{"formula": "NbH2 deposited on AlGaN2(10-10)", "xc": "ML-DFT-r2SCAN", "interface energy [J/m²]": 1.24}
{"formula": "VIr deposited on Ga2AsP(001)", "xc": "ML-DFT-r2SCAN", "interface energy [J/m²]": 1.06}
{"formula": "CuTe deposited on Ge(100)", "xc": "ML-DFT-r2SCAN", "interface energy [J/m²]": 0.42}
{"formula": "Zr5Si3 deposited on ZnTe(001)", "xc": "ML-DFT-r2SCAN", "interface energy [J/m²]": 0.42}
{"formula": "CoAl deposited on ZnSe(110)", "xc": "ML-DFT-r2SCAN", "interface energy [J/m²]": 1.32}
{"formula": "ZrNi2Ga on ZnSe(001)", "xc": "ML-DFT-r2SCAN", "interface energy [J/m²]": 0.00}
{"formula": "Fe2B deposited on BeTe(001)", "xc": "ML-DFT-r2SCAN", "interface energy [J/m²]": 2.78}
{"formula": "HfAl3 deposited on CdS(10-10)", "xc": "ML-DFT-r2SCAN", "interface energy [J/m²]": 0.52}
{"formula": "TaPd3 deposited on CdTe(001)", "xc": "ML-DFT-r2SCAN", "interface energy [J/m²]": 0.69}
{"formula": "ZrMo2 deposited on β-Ga2O3(100)", "xc": "ML-DFT-r2SCAN", "interface energy [J/m²]": -2.50}
{"formula": "NbRh deposited on Cd2SeTe(001)", "xc": "ML-DFT-r2SCAN", "interface energy [J/m²]": 0.66}
{"formula": "NiSi deposited on CdTe(110)", "xc": "ML-DFT-r2SCAN", "interface energy [J/m²]": 1.34}
{"formula": "Fe3Si on GaSb(110)", "xc": "ML-DFT-r2SCAN", "interface energy [J/m²]": 2.04}
{"formula": "Y3Si5 deposited on GaN(000-1)", "xc": "ML-DFT-r2SCAN", "interface energy [J/m²]": 0.26}
{"formula": "AuGa deposited on c-BN(001)", "xc": "ML-DFT-r2SCAN", "interface energy [J/m²]": 4.48}
{"formula": "VAu2 deposited on BAs(001)", "xc": "ML-DFT-r2SCAN", "interface energy [J/m²]": 0.79}
{"formula": "Ti2Pd3 deposited on InAlAs2(001)", "xc": "ML-DFT-r2SCAN", "interface energy [J/m²]": 0.41}
{"formula": "Ta2Ni deposited on GaSb(110)", "xc": "ML-DFT-r2SCAN", "interface energy [J/m²]": 0.84}
{"formula": "WC deposited on GaAs(110)", "xc": "ML-DFT-r2SCAN", "interface energy [J/m²]": 2.61}
{"formula": "NbGe2 on CdSe(000-1)", "xc": "ML-DFT-r2SCAN", "interface energy [J/m²]": 1.07}
{"formula": "GdSi deposited on AlGaN2(10-10)", "xc": "ML-DFT-r2SCAN", "interface energy [J/m²]": 0.83}
{"formula": "Er3Si5 deposited on InGaP2(001)", "xc": "ML-DFT-r2SCAN", "interface energy [J/m²]": -0.20}
{"formula": "Nb3Ir deposited on Si(100), with Ga segregated at the interface", "xc": "ML-DFT-r2SCAN", "interface energy [J/m²]": 0.62}
{"formula": "Fe3Si deposited on InAs(100)", "xc": "ML-DFT-r2SCAN", "interface energy [J/m²]": 1.90}
{"formula": "TaC deposited on AlP(110)", "xc": "ML-DFT-r2SCAN", "interface energy [J/m²]": 1.24}
{"formula": "Lu3Si5 on InGaP2(001)", "xc": "ML-DFT-r2SCAN", "interface energy [J/m²]": -0.12}
{"formula": "ReO3 deposited on GaP(110)", "xc": "ML-DFT-r2SCAN", "interface energy [J/m²]": -1.21}
{"formula": "Ta2AlC deposited on 6H-SiC(000-1)", "xc": "ML-DFT-r2SCAN", "interface energy [J/m²]": 0.50}
{"formula": "IrGa deposited on CdS(000-1)", "xc": "ML-DFT-r2SCAN", "interface energy [J/m²]": 0.70}
{"formula": "Eu on AlGaN2(000-1)", "xc": "ML-DFT-r2SCAN", "interface energy [J/m²]": -0.03}
{"formula": "NbRh on Ge(110)", "xc": "ML-DFT-r2SCAN", "interface energy [J/m²]": 0.34}
{"formula": "Au5Sn deposited on Cd2SeTe(110)", "xc": "ML-DFT-r2SCAN", "interface energy [J/m²]": 0.29}